C [P63/mmc], dilute Al solute
functional: ML-r2SCAN+rVV10
enthalpy of solution from the pure element: 6.0 eV

tetragonal Zr₃GeO₈ (101)/cubic SrTiO₃ (100) stack
functional: ML-r2SCAN+rVV10 with HSE06 band edges
valence band offset of the film with respect to the substrate: -0.5 eV

OsIr on an amorphous HfO₂ substrate
functional: ML-DFT-r2SCAN
remark: a learned potential made the glass
work of separation W_sep without relaxation: 2.1 J m⁻²

C16H14BrNaN2O [P-1]
functional: ML-r2SCAN+rVV10
estimated band gap Eg: 2.6 eV

La2FeAg [P21/m]
functional: ML-DFT-r2SCAN
plasma frequency: 2.4 eV

Ag3PSe4 [Pmn21], As on Se's site
functional: ML-r2SCAN with HSE06 band edges
remark: further charges may be stable
donor level (+1/0) above Ev: 0.0 eV

CaCu₂S₂ [P3̄m1], ytterbium on the calcium site
functional: ML-DFT-HSE06
remark: further charges may be stable
acceptor level (0/-1) above Ev: 2.3 eV

Cu2NaF [P4/mmm]
functional: ML-DFT-r2SCAN
incompressibility: 68 GPa

Ca(P3)2 [P21/m]
functional: ML-DFT-r2SCAN
CBM effective mass: 0.6 mₑ

CuPd (110) on top of MoSi₂ (001)
functional: ML-r2SCAN+rVV10
remark: this method failed a lab check
ideal work of separation: 3.9 J m⁻²

VW₃Mo₈ [I4₁md]
functional: ML-DFT-r2SCAN
modulus of rigidity (G): 131 GPa

TlSc₃S₅ [Pnma]
functional: ML-r2SCAN+rVV10
modulus of rigidity (G): 30 GPa

AuBa₂SnO₆ [P1̄]
functional: ML-DFT-HSE06
estimated band gap Eg: 1.4 eV

YF₂·4H₂O [P2₁/c]
functional: ML-DFT-HSE06
estimated band gap Eg: 7.5 eV

Cu₃Au (111) on top of CaTiO₃ (001)
functional: ML-r2SCAN+rVV10 with HSE06 band edges
Schottky barrier height for electrons: 0.4 eV

Ti₂SnS₄ (1 0 1̄) [C2/m]
functional: ML-RPBE
Ead of H using RPBE: 0.6 eV